tetragonal TeMoO6 (I4/m) (temperature: 300) was studied in ML-r²SCAN, where its lattice contribution to the thermal conductivity at room temperature (directional average, single isotope per element, r2SCAN + BTE) equals 21.1 W/(m K).
monoclinic Mg7Si7GeAs15 (C2) was studied in ML-r²SCAN, where its ΔH_f equals -0.35 eV/atom.
amorphous Ge–As–Te–S (26 at.% Ge, 8 at.% As, 19 at.% Te and 47 at.% S) was studied in ML-r2SCAN with HSE06's shift (remark: a learned potential made the glass; this method failed a lab check), where its predicted Tauc gap equals 1.31 eV.
amorphous Ge–Si–Te–Se (20 at.% Ge, 9 at.% Si, 51 at.% Te and 20 at.% Se) was studied in an ML model of a learned potential, where its volumetric mass density equals 4.70 g/cm³.
Within ML-r²SCAN, tetragonal Sn9Ge6N20 (I-4) is found to have a lattice contribution to the thermal conductivity at room temperature (directional average, single isotope per element, r2SCAN + BTE) of 24.6 W/(m K).
Within ML-r2SCAN+rVV10, Mo5Si3(101) with a Cr(110) overlayer (remark: this method failed a lab check) is found to have an interface separation energy of 4.34 J m⁻².
Antisite Ru on the H sublattice in orthorhombic Rb3RuH7 (Fmm2) was studied in ML-r2SCAN+rVV10 with HSE06 band edges (remark: further charges may be stable), where its trap level E_t − E_v (0/-) equals 2.62 eV.
tetragonal Sc4MnAl3 (P4mm) was studied in ML-r²SCAN, where its ΔH_f equals -0.35 eV/atom.
1L Bi2Te3 contacted by Cd(0001) was studied in ML-r2SCAN+rVV10, where its unrelaxed work of adhesion equals 0.47 J m⁻².
amorphous silicon yttrium oxynitride (Si0.81Y0.19O1.013N0.595) was studied in an ML model of a learned potential, where its volumetric mass density equals 3.17 g/cm³.
tetragonal RaTiO3 (I4/mcm) was studied in ML-r²SCAN, where its shear modulus μ equals 90 GPa.
Within ML-r2SCAN+rVV10 with HSE06 band edges, BeSe(110) with a W2C(010) overlayer (remark: this method failed a lab check) is found to have an electron injection barrier of 1.58 eV.